Estimates, from a fitted model

Columns: ML-estimated χ [eV]; ML-estimated volume per atom [Å³]; ML-estimated linear thermal expansion coefficient [10⁻⁶/K]; ML-estimated highest Γ-point phonon frequency [THz]
Ba2Br0.1Cl0.9CsS4Sn, 2.3, 30.7, 20.7, 11.9